Estimates, from a fitted model

For each compound: ML-estimated hardness [gigapascals]; ML-estimated Debye temperature [kelvin]; ML-estimated melting temperature T_m [K]; ML-estimated highest optical mode frequency [cm^-1]
SnZn4Se3, 1.92, 254, 1200, 240
Ti2Pr, 1.87, 217, 1400, 229
ZrAs4, 4.98, 342, 1300, 263
W0.68Co2.32, 8.2, 455, 1700, 290
GdNbTe, 2.78, 214, 2000, 210
orthorhombic Fe0.6Ni0.4Sb [Pnma], 5.4, 310, 1200, 277
Mg2O, 4.07, 621, 1700, 421
cubic Ti0.5Nb0.5Au [Fm-3m], 3.22, 228, 1900, 214
Ti2Al0.56Sn0.44C, 4.39, 612, 2200, 638
Zr0.1Ti0.9B2, 26.0, 1151, 3300, 879
FeSe0.1Ge0.9, 7.8, 411, 1300, 325
Ru2Na3Br9, 0.90, 134, 610, 258
CeNi3C, 5.9, 297, 1500, 561
HfV1.8Rh0.2, 5.8, 268, 1900, 320
V6Si4.5Ge0.5, 12.1, 637, 2000, 519
Zr2GeC, 4.59, 471, 2400, 556
cubic RbSe [Fm-3m], 0.61, 146, 890, 209
ClV2, 3.76, 334, 1500, 374
GaFeMnB2 [Cmmm], 8.8, 550, 1500, 792
V4Sc2Ba6S2O23, 5.5, 360, 1700, 1057
AlCuSiO4, 8.3, 484, 1500, 1033
Sn7Rb, 1.07, 165, 580, 155
hexagonal La0.9Pr0.1Mn0.91Ni4.1 [P6/mmm], 4.71, 313, 1400, 287
SiC2, 35.3, 1185, 2600, 1081
CuSnHgLiS4, 1.95, 244, 1100, 410
Nb0.4Co2.6, 4.92, 457, 1600, 295
Ti4Mn, 4.30, 376, 1500, 285
LuGe2Ir2, 5.8, 243, 1900, 288
HfPtLa, 4.19, 174, 1800, 163
W12Ta2Er3S7, 7.1, 280, 2300, 402
Cd3S2F2, 1.57, 234, 1200, 364
Ti0.58W0.42C, 33.6, 713, 3100, 719